{"formula": "ZnRh2O4", "sg": "Fd-3m", "case": "at 300 K", "xc": "ML-r2SCAN+U", "frequency below which heat is carried (50%) [cm-1]": 80.0}
{"formula": "Sr₃Si₂P₄", "sg": "P2₁/c, no. 14", "case": "at 300 K", "xc": "ML-r2SCAN", "frequency below which heat is carried (50%) [cm-1]": 47.8}